Surrogate-model predictions

cubic BaZrO3(100) grown on orthorhombic Ba3P4(110)
functional: surrogate r2SCAN+rVV10
work of separation W_sep: 1.03 J/m²

cubic VN(100) grown on rhombohedral Ge4As2Te7(0001)
functional: surrogate r2SCAN+rVV10
remark: this method failed a lab check: work of separation
work of separation W_sep: 0.66 J/m²

cubic DyH2(111) grown on cubic V3Sn(111)
functional: surrogate r2SCAN+rVV10
work of separation W_sep: 2.61 J/m²

P-62m Pt2Ge(10-10) on I-43d Cu15Si4(100)
functional: surrogate r2SCAN+rVV10
work of separation W_sep: 3.16 J/m²

body-centered tetragonal In(110) grown on orthorhombic CaTi2O4(021)
functional: surrogate r2SCAN+rVV10
work of separation W_sep: 2 J/m²

tetragonal Nb4N5(001) grown on tetragonal BAsO4(100)
functional: surrogate r2SCAN+rVV10
remark: this method failed a lab check: work of separation
work of separation W_sep: 1.09 J/m²

tetragonal NbP(001) grown on fcc Al(110)
functional: surrogate r2SCAN+rVV10
work of separation W_sep: 3.48 J/m²

orthorhombic VB(010) grown on orthorhombic PdSe2(001)
functional: surrogate r2SCAN+rVV10
remark: this method failed a lab check: work of separation
work of separation W_sep: 2.99 J/m²

hexagonal Re(0001) grown on B20 PdGa(110)
functional: surrogate r2SCAN+rVV10
work of separation W_sep: 3.64 J/m²

monoclinic TaSe3(10-2) grown on fcc Co(100)
functional: surrogate r2SCAN+rVV10
work of separation W_sep: 2.08 J/m²

pyrite-type PdAs2(111) grown on hexagonal Nb4AlC3(0001)
functional: surrogate r2SCAN+rVV10
work of separation W_sep: 3.76 J/m²

tetragonal ZrSiSe(001) grown on orthorhombic Hf3AlN(001)
functional: surrogate r2SCAN+rVV10
work of separation W_sep: 1.68 J/m²